formula & space group & method & bulk modulus [GPa] \\
\hline
triclinic Ca5Sn3S11 & P-1, No. 2 & ML-r²SCAN+rVV10 & 39.5 \\
orthorhombic Rh5Pd & Cmmm, No. 65 & ML-DFT (r2SCAN) & 261 \\